Properties predicted by machine learning for possibly hypothetical materials (not calculations)

Calculations on orthorhombic LaPO$_{4}$ in Cmc2$_{1}$ with ML-r²SCAN (remark: without LO-TO splitting) yield a highest zone-center phonon of 1082 cm-1.

With ML-r2SCAN+rVV10, we obtain for ZnAl2Sb2Te in P3m1 an estimated band gap of 1.5 eV.

Calculations on a missing Mg atom (VMg) in tetragonal AgKMgSiTe$_{4}$ in I-4 with ML-r2SCAN+rVV10 with HSE06 band edges (remark: further charges may be stable) yield a transition level above valence band (0/-1) of 0.3 eV.

Calculations on the GaN(10-10)/Mo$_{2}$S$_{3}$ interface with ML-r²SCAN yield an interface energy of 1.6 J/m².

Calculations on TaVO$_{5}$(101) (Pnma) deposited on LaP(100) (Fm-3m) with ML-r2SCAN+rVV10 with HSE06 band edges yield a valence offset (film less substrate) of -3.6 eV.

Calculations on the In$_{0.1875}$Ga$_{0.8125}$As$_{0.375}$P$_{0.625}$/GaP$_{0.6875}$As$_{0.3125}$ heterojunction, coherently strained to (110)-oriented GaAs with ML-HSE06 + spin-orbit coupling (remark: this method failed a lab check) yield a hole barrier from the first layer into the second of 0.0 eV.

With ML-r2SCAN+rVV10, we obtain for Ba7Cr2S10 in P1 a shear modulus of 21 GPa.

Calculations on the N-terminated diamond(001)/NiP interface with ML-r2SCAN with HSE06 band edges (remark: this method failed a lab check) yield an electron barrier of 3.1 eV.

With ML-r2SCAN+rVV10, we obtain for the RuO$_{2}$(110)–1L SnO interface a unrelaxed work of separation of 1.6 J/m².

With ML-r2SCAN+rVV10, we obtain for HfZrO$_{x}$N$_{y}$ glass (Hf:Zr = 89:11, O:N = 51:49) (remark: a learned potential made the glass) a density of 9.6 g/cm³.

With ML-r2SCAN+rVV10 with HSE06 band edges, we obtain for an Y-on-La antisite (YLa) in monoclinic LaY$_{3}$Se$_{6}$ in P2$_{1}$/m (under the most favorable growth conditions for the defect) (remark: further charges may be stable) a formation energy with Fermi level in mid gap of 0.1 eV.

Calculations on amorphous Sb59Si21As20 oxide with ML-r2SCAN+rVV10 (remark: a learned potential made the glass) yield a Young's modulus of 63 GPa.

Calculations on orthorhombic AlFeTe$_{3}$ in Pnma with ML-r2SCAN+rVV10 yield a bulk modulus of 26 GPa.

With ML-r²SCAN, we obtain for orthorhombic Y$_{4}$Cu$_{3}$Tl in Pmm2 a formation energy of -0.3 eV/atom.

Calculations on Re(0001) on GaN(11−20) (wurtzite structure) with ML-r2SCAN+rVV10 (remark: this method failed a lab check) yield a work of separation of 2.4 J/m².

Calculations on Al at the Si position (AlSi) in monoclinic Be$_{4}$SiN$_{4}$ in P2/m with ML-r2SCAN with HSE06 band edges (remark: further charges may be stable) yield a transition level above valence band (0/-1) of 0.7 eV.